Machine-learning estimates:

ML-r2SCAN shifted to the HSE06 gap run on In2AsSbO6 in P2_1/c finished: optical absorption coefficient for vertical transitions at a wavelength of 589 nm = 0 per μm
ML-r2SCAN+rVV10 shifted to the HSE06 gap run on C8H12CuCl6O4 in P-1 finished: optical absorption coefficient for vertical transitions at a wavelength of 589 nm = 0 per μm
ML-r2SCAN shifted to the HSE06 gap run on lithium scandium vanadium oxide LiScV2O7 in C2 finished: optical absorption coefficient for vertical transitions at a wavelength of 589 nm = 0 per μm
ML-r2SCAN+rVV10 shifted to the HSE06 gap run on LaBBr4 in C2/m finished: optical absorption coefficient for vertical transitions at a wavelength of 589 nm = 0 per μm
ML-r2SCAN+rVV10 shifted to the HSE06 gap run on C26H40Bi2 in P-1 finished: optical absorption coefficient for vertical transitions at a wavelength of 589 nm = 0 per μm
ML-r2SCAN+U shifted to the HSE06 gap run on lithium palladium lead oxide Li4PdPbO6 in C2 finished: optical absorption coefficient for vertical transitions at a wavelength of 589 nm = 0 per μm
ML-r2SCAN+rVV10 shifted to the HSE06 gap run on SrYPSe in R3m finished: optical absorption coefficient for vertical transitions at a wavelength of 589 nm = 5 per μm
ML-r2SCAN shifted to the HSE06 gap run on barium bismuth aluminum oxide Ba2BiAlO6 in R-3m finished: optical absorption coefficient for vertical transitions at a wavelength of 589 nm = 0 per μm
ML-r2SCAN+rVV10 shifted to the HSE06 gap run on Cs2O2Te in R-3m finished: optical absorption coefficient for vertical transitions at a wavelength of 589 nm = 0 per μm
ML-r2SCAN+rVV10 shifted to the HSE06 gap run on Ag2OsI4F2 in C2/m finished: optical absorption coefficient for vertical transitions at a wavelength of 589 nm = 8 per μm
ML-r2SCAN+U+rVV10 shifted to the HSE06 gap run on magnesium ruthenium bromide Mg2RuBr6 in C2/m finished: optical absorption coefficient for vertical transitions at a wavelength of 589 nm = 0 per μm
ML-r2SCAN+rVV10 shifted to the HSE06 gap run on H14C13Se6N2 in P2_1/c finished: optical absorption coefficient for vertical transitions at a wavelength of 589 nm = 0 per μm
ML-r2SCAN shifted to the HSE06 gap with spin–orbit coupling run on MgN2F3 in P2_1/m finished: optical absorption coefficient for vertical transitions at a wavelength of 589 nm = 0 per μm
ML-r2SCAN+rVV10 shifted to the HSE06 gap run on ordered K2.5Li0.5Sb in P6_3/mmc finished: optical absorption coefficient for vertical transitions at a wavelength of 589 nm = 12 per μm
ML-r2SCAN shifted to the HSE06 gap run on barium radium cadmium oxide Ba3Ra3Cd2O8 in P2_12_12_1 finished: optical absorption coefficient for vertical transitions at a wavelength of 589 nm = 0 per μm
ML-r2SCAN+rVV10 shifted to the HSE06 gap run on ordered In0.2Al0.8Sb in Imm2 finished: optical absorption coefficient for vertical transitions at a wavelength of 589 nm = 1 per μm
ML-r2SCAN+U+rVV10 shifted to the HSE06 gap run on Mn3Ge2MoOsO14 in P4/n finished: optical absorption coefficient for vertical transitions at a wavelength of 589 nm = 6 per μm
ML-r2SCAN+rVV10 shifted to the HSE06 gap run on strontium copper selenide SrCuSe3 in P2_12_12_1 finished: optical absorption coefficient for vertical transitions at a wavelength of 589 nm = 32 per μm
ML-r2SCAN+rVV10 shifted to the HSE06 gap run on ScPSe2S2 in P-1 finished: optical absorption coefficient for vertical transitions at a wavelength of 589 nm = 0 per μm
ML-r2SCAN+U shifted to the HSE06 gap run on MnPdF5 in P-1 finished: optical absorption coefficient for vertical transitions at a wavelength of 589 nm = 1 per μm
ML-r2SCAN+rVV10 shifted to the HSE06 gap run on RbTh2TlH2Cl12 in P-31c finished: optical absorption coefficient for vertical transitions at a wavelength of 589 nm = 0 per μm
ML-r2SCAN+rVV10 shifted to the HSE06 gap run on K2Sb4S7 in C2/c finished: optical absorption coefficient for vertical transitions at a wavelength of 589 nm = 0 per μm
ML-r2SCAN+rVV10 shifted to the HSE06 gap run on Ge4H6O3S2 in P2_1/c finished: optical absorption coefficient for vertical transitions at a wavelength of 589 nm = 0 per μm
ML-r2SCAN shifted to the HSE06 gap run on MgHf(InO3)2 in R-3 finished: optical absorption coefficient for vertical transitions at a wavelength of 589 nm = 0 per μm